Surrogate-model predictions

When Ga_Te–V_Te pair with charge -1 in ZnTe in F-43m (zinc-blende) is calculated with ML-HSE06, the diffusion barrier is 1.86 eV.